# Machine-learning estimates for real and hypothetical materials

Q: What does ML-r²SCAN give for C₁₅H₁₈BrNO₃ (P2₁)?
A: The low-frequency dielectric constant is 3.83.

Q: What does ML-r2SCAN+U, with HSE06's ε∞ give for MnV3Ru2O9 (Pbca)?
A: The low-frequency dielectric constant is 21.3.

Q: What does ML-r2SCAN and r2SCAN+rVV10 give for MgIn2Se4 (P-1)?
A: The low-frequency dielectric constant is 10.8.

Task: estimate the ML-r2SCAN and r2SCAN+rVV10 result for CaYAuTe₃ (I4mm).
Answer: low-frequency dielectric constant 22.9